Estimates for ideal, clean interfaces

Formula  Functional  Remark  Result
P-3m1 PtSe2 (0001) on Cc Cu2SiS3 (010)  surrogate r2SCAN+rVV10  this method failed a lab check: work of separation  separation work 0.26 J m-2
interface between Ga (010) and TiSi (110)  surrogate r2SCAN+rVV10  this method has passed no lab check, and failed one on pairs that react  ideal work of separation (W_sep) 2.08 J m-2